These calculated values have been blurred a little, so none is exact

Hf0.5Zr0.5O2 in hafnia's polar orthorhombic form, with Hf and Zr in alternate (001) planes, single Si atom replacing Hf with Si on the Hf sublattice as its nearest neighbour by approximate HSE06 => defect-pair binding energy for Si_Hf(0) + Si_Hf(0) → Si_Hf–Si_Hf(0) 0.8 eV
InGaZnO4 [P2/m], Al at a site normally held by Ga paired with a vacancy on the In sublattice at nearest-neighbour distance, an ordered alloy by approximate HSE06 (remark: Al_Ga–v_In(-2) can rearrange into a lower defect; Al_Ga–v_In can rearrange into a lower defect) => (-2/-3) level measured from the valence band maximum 1.17 eV
bulk hexagonal BN, P_i with charge +1, unpaired electrons: 2 by approximate r2SCAN => kinetic barrier to long-range diffusion (within the (0 0 1) plane) 0.04 eV
wurtzite GaN, one Li atom in place of a host Ga atom in the first coordination shell of Li on the Ga sublattice by approximate HSE06 => fixed-charge binding energy for Li_Ga(-2) + Li_Ga(-1) → Li_Ga–Li_Ga(-3) -0.52 eV
rhombohedral perovskite LaAlO3, substitutional N on the O site directly beside Hf occupying one Al site by approximate HSE06 => location of ε(+2/0) above the valence band edge 1.82 eV
4H-SiC, empty C lattice site with Mg occupying one Si site as its nearest neighbour by approximate HSE06 => transition level for -1/-2 relative to the VBM 2.92 eV
bulk 2H-WS2, complex of a vacant sulfur site and a missing sulfur atom by approximate HSE06 (remark: v_S–v_S(-2) has its parts in two layers) => energy of the -1/-2 transition above the valence band top 1.22 eV
β-Ga2O3, Be atom occupying a Ga site next to a Ge_Ga substitution by approximate HSE06 => charge-conserving binding energy for Be_Ga(-1) + Ge_Ga(+1) → Be_Ga–Ge_Ga(0) 0.67 eV
wurtzite AlN, nearest-neighbour configuration of the Ca-on-Al substitution and Ca occupying one Al site by approximate HSE06 => ε(-1/-2) − E_V 1.97 eV
monoclinic HfO2, Nb on Hf's site next to interstitial H by approximate HSE06 => pair binding energy at total charge -1 0.15 eV
α-quartz SiO2 [P3221], interstitial Na atom as a nearest neighbour of the Zr_Si substitutional defect by approximate HSE06 (remark: the host may rearrange around Zr_Si–Na_i(-1); the host may rearrange around Na_i(-1)) => binding energy for Zr_Si(0) + Na_i(-1) → Zr_Si–Na_i(-1) 1.16 eV
SnO2 [P42/mnm], Ta_i^+3, rutile by approximate r2SCAN (remark: At the lowest form or the saddle a carrier is only weakly bound, and spreads over much of the supercell) => migration barrier (within the (0 0 1) plane) 2.35 eV